{"formula": "SrB2SnO6", "sg": "R-3", "xc": "ML-r2SCAN", "low-frequency dielectric constant": 8.7}
{"formula": "cubic In2O3(110)/tetragonal La2Pd2O5(110) interface", "xc": "ML-r²SCAN+rVV10", "remark": "this method failed a lab check", "work of separation per unit area [J/m^2]": 1.97}
{"formula": "SnHgAg2Te4", "sg": "I-42m", "case": "neutral vacant Hg site, Hg-rich conditions", "xc": "ML-r²SCAN+rVV10", "energy of formation [eV]": 1.02}
{"formula": "GaInSe5", "sg": "Cc", "xc": "ML-HSE06", "high-frequency dielectric constant": 7.27}
{"formula": "glassy Ge0.39As0.21Se0.4", "xc": "ML-r²SCAN+D3", "remark": "a learned potential made the glass", "energy of formation per atom [eV/atom]": -0.06}
{"formula": "ZnCdSe (Zn fraction 0.3125)/In0.8125Al0.1875As0.375P0.625 heterojunction, pseudomorphic on ZnSe(001)", "xc": "ML-HSE06 + spin-orbit coupling", "remark": "this method failed a lab check", "conduction band offset of In0.8125Al0.1875As0.375P0.625 with respect to Zn0.3125Cd0.6875Se [eV]": 0.39}
{"formula": "ordered GeSe0.875S0.125", "sg": "P-1", "case": "substitutional Sb impurity at the Ge site", "xc": "ML-r²SCAN+rVV10 with HSE06 band edges", "remark": "further charges may be stable", "(+1/0) thermodynamic transition level above the valence band edge [eV]": 1.18}
{"formula": "Al2Zn3Te6", "sg": "C2", "xc": "ML-r²SCANh", "remark": "without LO-TO splitting", "highest phonon wavenumber at q = 0 (without LO–TO splitting) [1/cm]": 328}